At the ML-r2SCAN+rVV10 level, amorphous In78B15La7 oxynitride with 6% N (remark: a learned potential made the glass) shows a density of 6.40 g/cm³.

At the ML-r2SCAN+rVV10 level, amorphous 50GeO₂·36HfO₂·14SiO₂ (remark: a learned potential made the glass) shows a density of 5.47 g/cm³.

According to ML-r2SCAN+rVV10, amorphous 48SnO₂·26GeO₂·26WO₃ (remark: a learned potential made the glass) has a density of 5.74 g/cm³.

According to ML-r2SCAN+rVV10, a-Hf₀.₇₆Sc₀.₂₄O₀.₇₅₂N₀.₇₅₂ (remark: a learned potential made the glass) has a density of 8.73 g/cm³.